Predictions of a model fitted to DFT for real and hypothetical materials (not first-principles results):

[ML-r2SCAN + SOC] Al8Ga8As8P7N (P1): r2SCAN gap with the coupling = 1.40 eV
[ML-r2SCAN + SOC] HgGa10K3AsBr2Cl24 (Fddd): r2SCAN gap with the coupling = 2.75 eV
[ML-r2SCAN + SOC] MnHCl3 (Pnma): r2SCAN gap with the coupling = 3.91 eV
[ML-r2SCAN + SOC] Ag2ZnBr4 (I-42m): r2SCAN gap with the coupling = 2.22 eV